Task: estimate the ML-r2SCAN result for Hf2N2S in P-3m1.
Answer: electron band mass 0.44 m_e

Task: estimate the ML-r2SCAN+rVV10 result for Ge6H12O14P2Zn in P-1.
Answer: electron band mass 2.00 m_e